Neural-network predictions for materials that may not exist (not calculations):

| Compound | Space group | System | Theory | E_vac − E_F [eV] |
|---|---|---|---|---|
| Zr₂AlAs | P-6m2 | (11-20)-oriented surface | ML-r²SCAN+rVV10 | 3.7 |